Rough figures, taken from calculations and perturbed at random.

The entry for Ga in place of Ge or Si at the interface of Ge on Si0.25Ge0.75(001) (1.59×10¹⁴ per cm²) (remark: the alloy is an ordered stand-in) records the approximate r2SCAN meta-GGA site energy when replacing germanium in the second atomic layer of Si0.25Ge0.75, with the main interface site taken as zero as 0.11 eV.
The approximate r2SCAN meta-GGA number for the relative energy (Ga site in bulk-like GaAs vs. main interface site) of Mn in place of Ga or In at the interface of In0.25Ga0.75As on GaAs(001) (1.56×10¹⁴ per cm²) is about 0.24 eV.
The relative energy (Si site in bulk-like Si0.75Ge0.25 vs. main interface site) for Ga substituting for Ge or Si at the Si/Si0.75Ge0.25(001) interface (incorporated dose: 1.66x10^14 at/cm2) (remark: the alloy is an ordered stand-in), according to approximate r2SCAN meta-GGA, is about 0.0 eV.
The entry for the Cd-for-Al or Cd-for-Ga substitution at the heterointerface of Al0.5Ga0.5As on (001)-oriented GaAs (incorporated dose: 1.56x10^14 at/cm2) records the approximate HSE06 hybrid DFT E(Ga site, 1st atomic layer of Al0.5Ga0.5As) − E(main interface site) as about 0.05 eV.
Using approximate HSE06 hybrid DFT, we find that the E_rel of the interface interstitial vs. the main interface site for Cl_i at the Ge/Si(111) heterointerface (incorporated dose: 1.95x10^14 at/cm2) (remark: another sort of site lies lower) is 0.02 eV.
